Output of a DFT surrogate (not simulated directly).

With ML-r2SCAN+rVV10, we obtain for RuO2(110)/single-layer PtS2 a unrelaxed work of separation of 0.42 J/m².
With ML-r2SCAN+rVV10, we obtain for NbSe2/single-layer PbI2 a unrelaxed work of separation of 0.20 J/m².
With ML-r2SCAN+rVV10, we obtain for monolayer WSSe (S side down) on Ta(110) a unrelaxed work of separation of 1.81 J/m².
With ML-r2SCAN+rVV10, we obtain for Fe(110)/single-layer WSe2 a unrelaxed work of separation of 1.19 J/m².
Calculations on monolayer HfSe2 on Sc(0001) with ML-r2SCAN+rVV10 yield a unrelaxed work of separation of 2.12 J/m².
With ML-r2SCAN+rVV10, we obtain for NiSi2(110)/single-layer PdS2 a unrelaxed work of separation of 0.71 J/m².
Calculations on PdBi2/single-layer BiOI with ML-r2SCAN+rVV10 yield a unrelaxed work of separation of 0.29 J/m².
Calculations on NiSi2(110)/single-layer Bi2Se3 with ML-r2SCAN+rVV10 yield a unrelaxed work of separation of 0.42 J/m².
With ML-r2SCAN+rVV10, we obtain for monolayer SnSe on TiSe2 a unrelaxed work of separation of 0.38 J/m².
With ML-r2SCAN+rVV10, we obtain for monolayer GaS on NbC(100) a unrelaxed work of separation of 0.63 J/m².
With ML-r2SCAN+rVV10, we obtain for MoSi2(110)/single-layer ZrSe2 a unrelaxed work of separation of 0.90 J/m².
With ML-r2SCAN+rVV10, we obtain for monolayer MoSi2N4 on Pb(110) a unrelaxed work of separation of 0.29 J/m².
Calculations on monolayer α-In2Se3 (tetrahedral In down) on VTe2 with ML-r2SCAN+rVV10 yield a unrelaxed work of separation of 0.24 J/m².
Calculations on monolayer WSSe (Se side down) on Rh(100) with ML-r2SCAN+rVV10 yield a unrelaxed work of separation of 1.38 J/m².
With ML-r2SCAN+rVV10, we obtain for Ag(110)/single-layer ZrSe2 a unrelaxed work of separation of 0.89 J/m².
Calculations on Td-WTe2/single-layer MoSSe (Se side down) with ML-r2SCAN+rVV10 yield a unrelaxed work of separation of 0.26 J/m².
With ML-r2SCAN+rVV10, we obtain for ZrN(100)/single-layer Bi2Se3 a unrelaxed work of separation of 1.71 J/m².
Calculations on monolayer GaS on Al(100) with ML-r2SCAN+rVV10 yield a unrelaxed work of separation of 0.27 J/m².
Calculations on V(110)/single-layer PtS2 with ML-r2SCAN+rVV10 yield a unrelaxed work of separation of 5.02 J/m².
With ML-r2SCAN+rVV10, we obtain for TiN(100)/single-layer α-In2Se3 (octahedral In down) a unrelaxed work of separation of 1.04 J/m².
With ML-r2SCAN+rVV10, we obtain for Ga(010)/single-layer GaS a unrelaxed work of separation of 0.23 J/m².
Calculations on monolayer PbI2 on ZrSiTe with ML-r2SCAN+rVV10 yield a unrelaxed work of separation of 0.19 J/m².
Calculations on Zn(0001)/single-layer Sb2Te3 with ML-r2SCAN+rVV10 yield a unrelaxed work of separation of 0.49 J/m².
With ML-r2SCAN+rVV10, we obtain for VN(100)/single-layer ZrNCl a unrelaxed work of separation of 0.54 J/m².
With ML-r2SCAN+rVV10, we obtain for PtTe2/single-layer MoTe2 a unrelaxed work of separation of 0.28 J/m².
With ML-r2SCAN+rVV10, we obtain for Rh(111)/single-layer PdSe2 a unrelaxed work of separation of 2.66 J/m².
With ML-r2SCAN+rVV10, we obtain for monolayer ZrS3 on ZrN(100) a unrelaxed work of separation of 2.98 J/m².
Calculations on V(110)/single-layer HfSe2 with ML-r2SCAN+rVV10 yield a unrelaxed work of separation of 2.11 J/m².
Calculations on NiSi2(111)/single-layer WSSe (S side down) with ML-r2SCAN+rVV10 yield a unrelaxed work of separation of 0.35 J/m².
With ML-r2SCAN+rVV10, we obtain for VS2/single-layer TiS3 a unrelaxed work of separation of 0.31 J/m².
With ML-r2SCAN+rVV10, we obtain for PtTe/single-layer GaSe a unrelaxed work of separation of 0.28 J/m².
Calculations on Td-WTe2/single-layer ZrS2 with ML-r2SCAN+rVV10 yield a unrelaxed work of separation of 0.27 J/m².